Crystal & Symmetry & Case & Functional & Remark & Ionization potential [eV] \\
\hline
GeO(001) surface & Pnma & from the bulk band edges & ML-r2SCAN+rVV10 & - & 5.13 \\
Co$_2$O$_{14}$P$_4$Sr($\bar{1}$12) surface & P$\bar{1}$ & from the bulk band edges & ML-r2SCAN meta-GGA & - & 8.19 \\
Rb3Sr3GaN4 & P-3 & (0001) surface, from the bulk band edges & ML-HSE06 hybrid DFT & - & 1.87 \\
AgCuO$_4$Y$_2$(001) surface & C2 & from the bulk band edges & ML-HSE06 hybrid DFT & - & 5.09 \\
CdHg$_2$S$_3$(010) surface & Cmc2$_1$ & from the bulk band edges & ML-r2SCAN+rVV10 & - & 5.94 \\
Cu$_6$GeNa$_{42}$NiO$_{30}$(110) surface & P2$_1$ & from the bulk band edges & ML-HSE06 hybrid DFT & - & 3.58 \\
O$_8$Te$_2$Zr(110) surface & P2/c & from the bulk band edges & ML-HSE06 hybrid DFT & - & 9.62 \\
SrSiO3 & C2/c & (010) surface, from the bulk band edges & ML-HSE06 hybrid DFT & - & 6.67 \\
InLaS$_3$SeSr(001) surface & Pnma & from the bulk band edges & ML-r2SCAN+rVV10 & - & 5.73 \\
Zr8O15H2 & Pmm2 & (111) surface, from the bulk band edges & ML-HSE06 hybrid DFT & - & 5.81 \\
TiV2O4 & Fd-3m & (110) surface, from the bulk band edges & ML-r2SCAN+U & - & 4.07 \\
Tl12Si2SnSe12 & P21/c & (10-1) surface, from the bulk band edges & ML-r2SCAN+rVV10 & - & 4.67 \\
GaO$_{13}$Pb$_4$Sb$_3$(0001) surface & R3m & from the bulk band edges & ML-r2SCAN meta-GGA & - & 5.93 \\
GeLi$_{10}$O$_{16}$W$_3$(041) surface & Cmcm & from the bulk band edges & ML-HSE06 hybrid DFT & - & 7.45 \\
MgCl2 & I-42d & (001) surface, from the bulk band edges & ML-HSE06 hybrid DFT & - & 9.57 \\
AsInO$_4$(133) surface & Cmcm & from the bulk band edges & ML-r2SCAN meta-GGA & - & 8.37 \\
Na2TiCr2S4O2 & C2/m & (111) surface, from the bulk band edges & ML-r2SCAN meta-GGA & - & 4.93 \\
Ca4TiO5 & P1 & (1-11) surface, from the bulk band edges & ML-r2SCAN meta-GGA & - & 2.47 \\
SrMgH4 & Cmcm & (110) surface, from the bulk band edges & ML-r2SCAN meta-GGA & - & 5.15 \\
ordered Sn$_{0.75}$Ge$_{0.25}$O$_2$(10$\bar{1}$2) surface & P3$_2$21 & from the bulk band edges & ML-r2SCAN+U & - & 8.65 \\
Pt2W(CN)8 & I4/mcm & (211) surface, from the bulk band edges & ML-r2SCAN meta-GGA & - & 5.87 \\
PrAgO2 & R-3m & (0001) surface, from the bulk band edges & ML-r2SCAN meta-GGA & 4f levels left out & 4.38 \\
ScNbO4 & P2/c & (010) surface, from the bulk band edges & ML-HSE06 hybrid DFT & - & 8.07 \\
Ho$_2$O$_{14}$Se$_2$Te$_2$Zn(001) surface & P$\bar{1}$ & from the bulk band edges & ML-r2SCAN meta-GGA & 4f levels left out & 7.04 \\